Estimated by a model fitted to DFT

With surrogate HSE06, we obtain for a missing oxygen atom beside indium on the titanium site in anatase (TiO2) a E_B (neutral) of 3.16 eV.
With surrogate HSE06, we obtain for bromine at an oxygen site next to substitutional silicon on the tin sublattice in litharge-type SnO a charge-conserving binding energy for Br_O(+1) + Si_Sn(0) → Br_O–Si_Sn(+1) of 0.17 eV.
Calculations on the Sr_Hf-Na_i complex in ferroelectric orthorhombic HfO2 with surrogate HSE06 yield a binding energy with pair and constituents neutral of 4.79 eV.
Calculations on the O_i defect immediately neighbouring the Co interstitial in diamond cubic Si in Fd-3m with ML-predicted HSE06 yield a binding energy (positive if they attract) (between neutral defects) of 0.39 eV.
With surrogate HSE06, we obtain for O substituting for C in the first coordination shell of one Cl atom in an interstitial position in 4H-SiC a binding energy, neutral complex from neutral partners of 3.17 eV.
With surrogate HSE06, we obtain for the S_As-Si_Al pair in cubic AlAs a binding energy (positive if they attract) (Fermi level at the valence band's top) of -0.64 eV.
Calculations on an arsenic atom occupying an oxygen site paired with a P_O substitution in quartz-type GeO2 with surrogate HSE06 yield a binding energy (positive if they attract) (between neutral defects) of 2.41 eV.
With ML-estimated HSE06, we obtain for a single C atom replacing O as a nearest neighbour of O at an interstitial site in monoclinic ZrO2 a binding energy of the complex formed via C_O(+4) + O_i(-2) → C_O–O_i(+2) of 4.17 eV.
With ML-estimated HSE06, we obtain for As on the Al sublattice with one F atom in place of a host O atom as its nearest neighbour in θ-Al2O3 a binding energy when E_F lies at mid-gap of 0.75 eV.
With estimated HSE06, we obtain for a Sn atom occupying an In site paired with a Li atom at an interstitial site in In0.5Ga0.5As, with In and Ga in alternate (001) planes (the real alloy is mostly random) a defect-pair binding energy for Sn_In(+1) + Li_i(+1) → Sn_In–Li_i(+2) of -0.35 eV.
With surrogate HSE06, we obtain for the F_O-I_O complex in α-quartz SiO2 in P3221 a fixed-charge binding energy (q = 0) of 2.4 eV.
With ML-HSE06, we obtain for the In_Cd-F_i pair in cubic CdTe a binding energy (positive if they attract) (In_Cd(+1) + F_i(-1) → In_Cd–F_i(0)) of 0.43 eV.
Calculations on germanium replacing a gallium atom next to manganese in place of one gallium atom in wurtzite GaN with ML-predicted HSE06 yield a binding energy for Ge_Ga(+1) + Mn_Ga(-1) → Ge_Ga–Mn_Ga(0) of 0.52 eV.
With ML-estimated HSE06, we obtain for the Fe_Ga-Zr_Ga complex in InGaZnO4 in P2/m (an ordered alloy) a binding energy (positive if they attract) (Fe_Ga(0) + Zr_Ga(+1) → Fe_Ga–Zr_Ga(+1)) of 0.13 eV.
Calculations on the nearest-neighbour configuration of the Be_B substitutional defect and one Sn atom in place of a host B atom in h-BN with ML-predicted HSE06 yield a neutral-state association energy of 4.12 eV.
Calculations on Ni on the Zn sublattice and one Zn atom in an interstitial position side by side in sphalerite ZnSe with surrogate HSE06 yield a neutral binding energy of 2.07 eV.
Calculations on C on Ce's site next to Hf on Ce's site in fluorite CeO2 with estimated HSE06 yield a defect-pair binding energy for C_Ce(+1) + Hf_Ce(+1) → C_Ce–Hf_Ce(+2) of 0.68 eV.
Calculations on Ta substituting for Si next to Zr replacing a Si atom in β-Si3N4 in P63/m with estimated HSE06 yield a neutral-state association energy of 0.64 eV.
Calculations on one P atom in place of a host As atom and As substituting for Ga on neighbouring sites in zinc-blende GaAs with ML-predicted HSE06 yield a defect-pair binding energy for As_Ga(0) + P_As(0) → As_Ga–P_As(0) of 0.44 eV.
Calculations on the In_Sn-Mn_Sn pair in rutile SnO2 with estimated HSE06 yield an energy gain upon In_Sn(0) + Mn_Sn(+1) → In_Sn–Mn_Sn(+1) of 0.91 eV.
With estimated HSE06, we obtain for Si on Hf's site next to interstitial F in HfZrO4 in Pc (an ordered alloy) a complex binding energy for total charge +2 of 0.56 eV.
With estimated HSE06, we obtain for Ca occupying one Zr site and one Te atom in place of a host O atom side by side in zircon, ZrSiO4 a complex binding energy, Ca_Zr(0) + Te_O(+4) → Ca_Zr–Te_O(+4) of 3.19 eV.
Calculations on a single I atom replacing O paired with F on the O sublattice at nearest-neighbour distance in cubic In2O3 with ML-estimated HSE06 yield a binding energy (Fermi level at the conduction band's bottom) of -0.12 eV.
Calculations on the Mg-on-Ga substitution with Re at a site normally held by Ga as its nearest neighbour in beta-Ga2O3 in C2/m with surrogate HSE06 yield a binding energy at E_F = mid-gap of 0.87 eV.
With ML-estimated HSE06, we obtain for Be on W's site next to N on S's site in 2H-WS2 in P63/mmc a fixed-charge binding energy for Be_W(-2) + N_S(-1) → Be_W–N_S(-3) of -1 eV.
Calculations on Ti substituting for Zn adjacent to S at a site normally held by O in wurtzite ZnO in P63mc with ML-estimated HSE06 yield a binding energy evaluated at the valence band's top of -0.33 eV.
Calculations on the Fe_Al-V_N complex in wurtzite AlN with ML-HSE06 yield a complex binding energy for total charge -2 of 1.5 eV.
With estimated HSE06, we obtain for a nearest-neighbor pair of Ti replacing a Sc atom and Re on the Sc site in bixbyite Sc2O3 a binding energy (positive if they attract) (Re_Sc(-1) + Ti_Sc(-1) → Re_Sc–Ti_Sc(-2)) of 0.28 eV.
Calculations on a nearest-neighbor pair of a Sn_Al substitution and N replacing an O atom in rhombohedral LaAlO3 in R-3c with ML-predicted HSE06 yield a binding energy (attraction positive) for N_O(+4) + Sn_Al(+1) → N_O–Sn_Al(+5) of -0.66 eV.
Calculations on C on N's site next to interstitial K in orthorhombic Si2N2O with estimated HSE06 yield a binding energy (positive if they attract) (C_N(0) + K_i(+1) → C_N–K_i(+1)) of 0.15 eV.